Machine-learning estimates for real and hypothetical materials:

| Crystal | Symmetry | Theory | Energy separation to the next conduction band [eV] |
|---|---|---|---|
| hexagonal BaScGe4N7 | P63mc | ML-r²SCAN | 0.57 |
| orthorhombic Ba9ScZn3Bi9 intermetallic | Cmcm | ML-r2SCAN+rVV10 | 0.03 |
| tetragonal thallium barium actinium fluoride (TlBa2AcF8) | I-4m2 | ML-r²SCAN | 0.49 |
| trigonal KTiNbInNiO8 | P-31c | ML-r²SCAN | 0.07 |
| trigonal lanthanum scandium iridium oxide (LaScIrO6) | P-31c | ML-r²SCAN | 0.04 |
| monoclinic ZnAs2S4 | P21/c | ML-r2SCAN+rVV10 | 0.03 |
| orthorhombic cesium potassium gallium phosphide (Cs2KGaP2) | Ibam | ML-r2SCAN+rVV10 | 0.26 |
| PbSnF4 | P2/m | ML-r2SCAN+rVV10 | 0.84 |
| triclinic KRb7Ti4As2O8F18 | P-1 | ML-r²SCAN | 0.02 |
| TeAl2O4 | Ama2 | ML-r²SCAN | 0.70 |
| triclinic (H3O)LiCrO4 | P-1 | ML-r²SCAN | 0.02 |
| MgGa4O7 | C2/c | ML-r²SCAN | 2.78 |
| triclinic C24H16Br4I2Bi4O4Ru2 | P-1 | ML-r2SCAN+rVV10 | 0.12 |
| monoclinic sodium cobalt rhodium fluoride (Na8Co3RhF20) | P2/c | ML-r²SCAN | 0.02 |
| CoPTe | Pbca | ML-r²SCAN | 0.00 |
| rhombohedral sodium gadolinium manganese bromide (NaGdMn2Br6) | R3 | ML-r2SCAN+rVV10 | 0.04 |